Surrogate-model predictions

| crystal | space group | system | theory | remark | result |
|---|---|---|---|---|---|
| diamond cubic Si | Fd-3m | B on Si's site next to interstitial vanadium (V, which isn't a vacancy) | ML-predicted HSE06 | shallow levels aren't counted | (+/0) charge transition level below the CBM 0.31 eV |
| m-HfO2 | - | Sc occupying one Hf site next to a single Be atom replacing Hf | surrogate HSE06 | shallow levels aren't counted | E_C − ε(-1/-3) 3.88 eV |